LaYSiS5 [P212121], (210) surface
functional: ML-RPBE
adsorption energy of OH calculated with the RPBE functional: 0.14 eV

Na3O2(BO3) [P21/c, No. 14], (100) surface
functional: ML-r2SCAN
energy of sulfur adsorption with the regularized-restored SCAN (r²SCAN) functional: -0.08 eV

V2AgRuS6 [P4mm], (101) surface
functional: ML-RPBE
RPBE-calculated sulfur adsorption energy ΔE_S*: -0.03 eV

HfCr3C2 [P-3m1, No. 164], (10-13) surface
functional: ML-r2SCAN
energy of adsorption of CO (r²SCAN meta-GGA): -2.65 eV

Ir4Li13Au3 [Pmm2, No. 25], (001) surface
functional: ML-RPBE
RPBE-calculated hydrogen adsorption energy ΔE_H*: -0.45 eV

BaNbGe3 [I4mm, No. 107], (100) surface
functional: ML-RPBE
RPBE-calculated oxygen adsorption energy ΔE_O*: -1.41 eV

La2CoAu [Amm2, No. 38], (011) surface
functional: ML-r2SCAN
energy of adsorption of CH3 (r²SCAN meta-GGA): 0.09 eV

Al3Au11 [Immm, No. 71], (123) surface
functional: ML-r2SCAN
energy of hydrogen adsorption with the regularized-restored SCAN (r²SCAN) functional: -0.07 eV

Al12V7Ga9Ru4 [P4mm], (110) surface
functional: an ML model of the study of adsorption in HSE06 (starting from r²SCAN's structures)
ΔE_ads(CH3) at the HSE06 level: 0.28 eV

Ti3Hf25 [R-3m, No. 166], (0001) surface
functional: an ML model of the study of adsorption in HSE06 (starting from r²SCAN's structures)
DFT-HSE06 adsorption energy of atomic hydrogen: -1.24 eV

Mo3CrC3 [Pmmn, No. 59], (010) surface
functional: ML-RPBE
RPBE-calculated oxygen adsorption energy ΔE_O*: -0.57 eV

Sn3Be2P [P4/mmm, No. 123], (111) surface
functional: ML-RPBE
RPBE-calculated chlorine adsorption energy ΔE_Cl*: -1.08 eV

Li2Pt3Hg [P4332, No. 212], (310) surface
functional: ML-RPBE
RPBE-calculated nitrogen adsorption energy ΔE_N*: 0.51 eV

ordered Ba0.75Sr0.0625Ca0.1875 [P4/mmm, No. 123], (111) surface
functional: ML-r2SCAN
energy of adsorption of CO (r²SCAN meta-GGA): -1.63 eV

NiAlAs [F-43m], (210) surface
functional: ML-RPBE
RPBE-calculated carbon adsorption energy ΔE_C*: 3.25 eV

ZnBe2Se3 [Cc], (010) surface
functional: ML-RPBE
adsorption energy of OH calculated with the RPBE functional: 0.86 eV